{"compound": "Ag3Sb/Ge (110)", "method": "ML-DFT (r2SCAN)", "interface energy [J/m²]": 0.6}
{"compound": "Ta2Ni/InGaP2 (001)", "method": "ML-DFT (r2SCAN)", "interface energy [J/m²]": 0.1}
{"compound": "YGe/ZnO (10-10)", "method": "ML-DFT (r2SCAN)", "interface energy [J/m²]": -2.9}
{"compound": "Pt3Sn on Si(111), with segregated W", "method": "ML-DFT (r2SCAN)", "interface energy [J/m²]": -0.6}
{"compound": "NiP/InGaP2 (110)", "method": "ML-DFT (r2SCAN)", "interface energy [J/m²]": 1.1}
{"compound": "TaNi2Ga on Ga2AsSb(001)", "method": "ML-DFT (r2SCAN)", "interface energy [J/m²]": 0.8}
{"compound": "Ta3B4/GaN (0001)", "method": "ML-DFT (r2SCAN)", "interface energy [J/m²]": 1.2}
{"compound": "MoRh3/BAs (001)", "method": "ML-DFT (r2SCAN)", "interface energy [J/m²]": 0.9}
{"compound": "NbIr on CdZnTe2(001)", "method": "ML-DFT (r2SCAN)", "interface energy [J/m²]": 1.1}
{"compound": "ErH2/In2AsP (110)", "method": "ML-DFT (r2SCAN)", "interface energy [J/m²]": -0.1}
{"compound": "Mo3Si/CdSe (0001)", "method": "ML-DFT (r2SCAN)", "interface energy [J/m²]": 1.4}
{"compound": "ZrOs2 on GaAs(110)", "method": "ML-DFT (r2SCAN)", "interface energy [J/m²]": 0.6}
{"compound": "TiGa3/AlSb (001)", "method": "ML-DFT (r2SCAN)", "interface energy [J/m²]": 1.1}
{"compound": "RhGe/β-Ga2O3 (100)", "method": "ML-DFT (r2SCAN)", "interface energy [J/m²]": 1.8}
{"compound": "Pt7Cu on Cd2SeTe(110)", "method": "ML-DFT (r2SCAN)", "interface energy [J/m²]": 0.7}
{"compound": "CaAl2 on Ge(001)", "method": "ML-DFT (r2SCAN)", "interface energy [J/m²]": 0.1}